Rough figures, taken from calculations and perturbed at random.

This section concerns an InAs1−xPx (x = 0.25)/InAs1−xPx (x = 0.6875) heterostructure on a (001) In0.75Al0.25As substrate, whose electron barrier from the first layer into the second in approximate HSE06 with spin–orbit coupling is about 0.2 eV.
Entry for a ZnxCd1−xS (x = 0.375)/Si1−xGex (x = 0.9375) heterostructure on a (110) Ge substrate (remark: this method failed a lab check: barrier for electrons): approximate HSE06 with spin–orbit coupling electron barrier from the first layer into the second = 0.26 eV.
The entry for Ge/Zn0.0625Mg0.9375S on Ge(110) (remark: this method failed a lab check: barrier for electrons) records the approximate HSE06 with spin–orbit coupling electron barrier from the first layer into the second as 0.45 eV.
As for Zn0.5625Mg0.4375S0.6875Te0.3125/ZnSe on GaAs(110), the electron barrier from the first layer into the second with approximate HSE06 with spin–orbit coupling comes out at -0.14 eV.
In this work, the electron barrier from the first layer into the second for SrZr0.5Sn0.5O3/PbSnO3 on PbSnO3(001) (remark: this method failed a lab check: barrier for electrons) at the approximate dielectric-dependent hybrid with spin–orbit coupling level is about -2.83 eV.
The approximate HSE06 with spin–orbit coupling value of the electron barrier from the first layer into the second for InAs0.8125Sb0.1875/GaAs0.3125Sb0.6875 on GaSb(001) is 0.5 eV.
Note on an AlAs0.5P0.375Sb0.125/GaAs1−xPx (x = 0.125) heterostructure on a (001) GaAs substrate: electron barrier from the first layer into the second with approximate HSE06 with spin–orbit coupling is 0.50 eV.
Estimated electron barrier from the first layer into the second for a SrSnO3/BiScO3 heterostructure on a (001) SrSnO3 substrate (remark: this method failed a lab check: barrier for electrons) (approximate dielectric-dependent hybrid with spin–orbit coupling): 0.5 eV.
We report the approximate HSE06 with spin–orbit coupling electron barrier from the first layer into the second for a ZnS1−xTex (x = 0.8125)/HgxMg1−xSe (x = 0.125) heterostructure on a (001) InP substrate as -0.57 eV.
The short answer is that the approximate dielectric-dependent hybrid with spin–orbit coupling electron barrier from the first layer into the second for a β-(InxGa1−x)2O3 (x = 0.125)/β-(AlxIn1−x)2O3 (x = 0.75) heterostructure on a (001) β-Al1.5In0.5O3 substrate is about 0.71 eV.
Q: What is the approximate HSE06 with spin–orbit coupling electron barrier from the first layer into the second for an Al0.25Ga0.75As0.8125P0.1875/GaAs heterostructure on a (110) GaAs substrate? A: -0.1 eV.
For a system consisting of a ZnS1−xSex (x = 0.25)/GaAs1−xPx (x = 0.75) heterostructure on a (110) AlP substrate (remark: this method failed a lab check: barrier for electrons), the approximate HSE06 with spin–orbit coupling electron barrier from the first layer into the second is 0.07 eV.
